Crystal, Symmetry, Case, Theory, Remark, Result
AgCuCdSiSe4, "I-4, No. 82", "hydrogen interstitial, under the most favorable growth conditions for the defect", ML-r2SCAN with HSE06 band edges, further charges may be stable, formation energy (E_F = E_g/2) 1.58 eV
CaHg(CO3)2, R-3, "interstitial Ca, in the growth that favours it most", ML-r2SCAN with HSE06 band edges, further charges may be stable, formation energy (E_F = E_g/2) 3.80 eV
Bi2MnSnS6, "P-1, No. 2", "sulfur vacancy defect, under the most favorable growth conditions for the defect", ML-r2SCAN+rVV10 with HSE06 band edges, further charges may be stable, formation energy (E_F = E_g/2) 0.59 eV
Ba2Ga6O11, "Pnnm, No. 58", "native oxygen interstitial, under the most favorable growth conditions for the defect", ML-r2SCAN with HSE06 band edges, further charges may be stable, formation energy (E_F = E_g/2) 2.18 eV
NaGaSb4, "Pnma, No. 62", "antimony antisite on the gallium site, under the most favorable growth conditions for the defect", ML-r2SCAN+rVV10 with HSE06 band edges, further charges may be stable, formation energy (E_F = E_g/2) 0.95 eV
LuTa3O9, "P2_1/m, No. 11", "zirconium replacing lutetium, under the most favorable growth conditions for the defect", ML-r2SCAN with HSE06 band edges, further charges may be stable, formation energy (E_F = E_g/2) -1.51 eV
lead sulfide, "Cmcm, No. 63", hydrogen interstitial, "an ML model of the study of a defect (r2SCAN+rVV10, against HSE06's band edges)", further charges may be stable, "defect formation energy E_f (E_F at midgap, most favorable chemical potentials) 1.20 eV"
Rb9TaAs2Se12, Iba2, "N on Se's site, in the growth that favours it most", ML-r2SCAN with HSE06 band edges, further charges may be stable, formation energy (E_F = E_g/2) 3.31 eV
Al4InGaSb6, "C222_1, No. 20", iron replacing antimony, "an ML model of the study of a defect (r2SCAN, against HSE06's band edges)", further charges may be stable, "defect formation energy E_f (E_F at midgap, most favorable chemical potentials) 2.02 eV"
Sr2Mg4Cr2IN8, "P-1, No. 2", "carbon replacing nitrogen, under the most favorable growth conditions for the defect", ML-r2SCAN with HSE06 band edges, further charges may be stable, formation energy (E_F = E_g/2) 1.89 eV
Ca2CoSnNb2O10, "P-1, No. 2", "aluminum replacing niobium, under the most favorable growth conditions for the defect", ML-r2SCAN with HSE06 band edges, further charges may be stable, formation energy (E_F = E_g/2) 0.56 eV
Lu2TeS2, "R-3m, No. 166", "native tellurium interstitial, under the most favorable growth conditions for the defect", ML-r2SCAN+rVV10 with HSE06 band edges, further charges may be stable, formation energy (E_F = E_g/2) 2.04 eV